Mn2InCr3S8 (R-3m) | ML-r2SCAN shifted to the HSE06 gap | refractive index at 589 nm 3.04
cubic Lu$_3$Ga$_5$O$_{12}$ (lutetium gallium oxide) (Ia-3d), silicon on the gallium site | ML-HSE06 (remark: further charges may be stable) | donor level (+1/0) below E$_c$ 0.00 eV